Machine-learning estimates, not calculations

compound & theory & remark & result \\
\hline
cubic PrB6(111) on top of orthorhombic Cu3Al(001) & ML-r2SCAN+rVV10 & - & work per unit area to separate the interface into two free surfaces 2.03 J m⁻² \\
hexagonal Hf(10-10) on top of tetragonal V5Si3(101) & ML-r2SCAN+rVV10 & - & work per unit area to separate the interface into two free surfaces 4.51 J m⁻² \\
orthorhombic ScAlO3(110) on top of orthorhombic Si2N2O(010) & ML-r2SCAN+rVV10 & - & work per unit area to separate the interface into two free surfaces 2.89 J m⁻² \\
hexagonal MoP(10-11) on top of hexagonal Ru(10-10) & ML-r2SCAN+rVV10 & - & work per unit area to separate the interface into two free surfaces 5.3 J m⁻² \\
Fm-3m TiC(100) on R-3m HgIn(10-14) & ML-r2SCAN+rVV10 & - & work per unit area to separate the interface into two free surfaces 1.29 J m⁻² \\
Fm-3m Co(111) on Pm-3n Nb3Pt(100) & ML-r2SCAN+rVV10 & - & work per unit area to separate the interface into two free surfaces 4.24 J m⁻² \\
tetragonal Nb3B2(100) on top of cubic Mg2Ge(111) & ML-r2SCAN+rVV10 & this method failed a lab check: work of separation & work per unit area to separate the interface into two free surfaces 2.24 J m⁻² \\
tetragonal Pa(101) on top of TiSi2(111) (Fddd) & ML-r2SCAN+rVV10 & - & work per unit area to separate the interface into two free surfaces 3.65 J m⁻² \\
orthorhombic YSi(111) on top of orthorhombic SrHfO3(001) & ML-r2SCAN+rVV10 & this method failed a lab check: work of separation & work per unit area to separate the interface into two free surfaces 1.71 J m⁻² \\
F-43m InP(111)B on P63mc CdS(0001)B & ML-r2SCAN+rVV10 & - & work per unit area to separate the interface into two free surfaces 1.07 J m⁻² \\
Immm Ti3B4(001) on P6/mmm YSi2(10-10) & ML-r2SCAN+rVV10 & - & work per unit area to separate the interface into two free surfaces 3.04 J m⁻² \\
monoclinic BiVO4(010) on top of cubic MgSc2S4(100) & ML-r2SCAN+rVV10 & - & work per unit area to separate the interface into two free surfaces 0.98 J m⁻² \\
cubic Au(100) on top of cubic Co2MnSn(100) & ML-r2SCAN+rVV10 & - & work per unit area to separate the interface into two free surfaces 3.76 J m⁻² \\
Pm-3m LaSn3(100) on Pm-3m YAg(110) & ML-r2SCAN+rVV10 & - & work per unit area to separate the interface into two free surfaces 2.03 J m⁻² \\
tetragonal Pa(110) on top of monoclinic NbAs2(20-1) & ML-r2SCAN+rVV10 & - & work per unit area to separate the interface into two free surfaces 3.25 J m⁻² \\
hexagonal ZrTe(10-10) on top of cubic YPt2(100) & ML-r2SCAN+rVV10 & - & work per unit area to separate the interface into two free surfaces 1.52 J m⁻² \\
cubic Ni3Ge(100) on top of tetragonal Cr5B3(001) & ML-r2SCAN+rVV10 & - & work per unit area to separate the interface into two free surfaces 6.29 J m⁻² \\
tetragonal K2PtCl4(201) on top of orthorhombic BaPdS2(010) & ML-r2SCAN+rVV10 & - & work per unit area to separate the interface into two free surfaces 0.45 J m⁻² \\
P63/mmc Ti(10-10) on R-3m RbYS2(10-14) & ML-r2SCAN+rVV10 & this method failed a lab check: work of separation & work per unit area to separate the interface into two free surfaces 1.56 J m⁻² \\
P63/mmc Ti2GaC(0001) on I41/amd Mg2NF(101) & ML-r2SCAN+rVV10 & this method failed a lab check: work of separation & work per unit area to separate the interface into two free surfaces 1.41 J m⁻² \\
Fm-3m Ir(110) on Immm Ti3B4(001) & ML-r2SCAN+rVV10 & - & work per unit area to separate the interface into two free surfaces 5.61 J m⁻² \\
tetragonal Ba2PbO4(001) on top of tetragonal MgSiAs2(001) & ML-r2SCAN+rVV10 & - & work per unit area to separate the interface into two free surfaces 1.31 J m⁻² \\
cubic MgPd(100) on top of tetragonal TiAl3(001) & ML-r2SCAN+rVV10 & - & work per unit area to separate the interface into two free surfaces 3.92 J m⁻² \\
orthorhombic NiGe(011) on top of hexagonal Re(10-10) & ML-r2SCAN+rVV10 & - & work per unit area to separate the interface into two free surfaces 3.46 J m⁻² \\
hexagonal LaCu2(10-11) on top of orthorhombic BaI2(100) & ML-r2SCAN+rVV10 & this method failed a lab check: work of separation & work per unit area to separate the interface into two free surfaces 0.53 J m⁻² \\
trigonal V6C5(0001) on top of orthorhombic Si2N2O(010) & ML-r2SCAN+rVV10 & this method failed a lab check: work of separation & work per unit area to separate the interface into two free surfaces 2.78 J m⁻² \\
cubic TiRe(110) on top of tetragonal CuAl2(211) & ML-r2SCAN+rVV10 & - & work per unit area to separate the interface into two free surfaces 4.13 J m⁻² \\
Rh(111)/Li-terminated LiAlO2(101) (γ-LiAlO2 structure) interface & ML-r2SCAN+rVV10 & this method failed a lab check: a work of adhesion's change between two substrates & reversible work per unit area to separate the interface into two free surfaces 0.8 J m⁻² \\
hexagonal WN(10-10) on top of orthorhombic PdF4(100) & ML-r2SCAN+rVV10 & this method failed a lab check: work of separation & work per unit area to separate the interface into two free surfaces 1.86 J m⁻² \\
I41/amd Sn(100) on Cmce CoGe2(201) & ML-r2SCAN+rVV10 & - & work per unit area to separate the interface into two free surfaces 1.37 J m⁻² \\
P-6m2 WN(0001) on R-3m CuGaO2(01-12) & ML-r2SCAN+rVV10 & this method failed a lab check: work of separation & work per unit area to separate the interface into two free surfaces 2.5 J m⁻² \\
Cmcm LaRh(111) on Fm-3m Ni(100) & ML-r2SCAN+rVV10 & - & work per unit area to separate the interface into two free surfaces 3.25 J m⁻² \\